C3H5KN2O5 (Pnnm, no. 58) by ML-r2SCAN+rVV10 → hole eff. mass 6.8 m₀
Li2BaMgTe3 (C2/m) by ML-r2SCAN+rVV10, averaged at 300 K → average effective mass of holes 0.84 m₀
Rb2PuBr6 (P-31m, no. 162) by ML-r2SCAN+rVV10 → hole eff. mass 4.8 m₀
C18H20N2Se2 (P-1) by ML-r²SCAN → hole eff. mass 4.9 m₀